Machine-learning estimates for possibly hypothetical materials (not simulated directly)

compound  space group  method  lateral contraction ratio ν
Ga2Ir2Ba2Si  C2/m  ML-DFT-r2SCAN  0.283
Ti2Nd2O7  C2  ML-DFT-r2SCAN  0.305